Formula & Space group & Functional & Result \\
\hline
MoN3Y(010) & #15 & ML-r2SCAN & surface energy per unit area 1.13 J m⁻² \\
I4/mmm Ba2ZnN2(101) on P42/nmc ZrO2(101) & - & ML-r2SCAN+rVV10 with HSE06 band edges & ΔEv (Ba2ZnN2 relative to ZrO2) 4.84 eV \\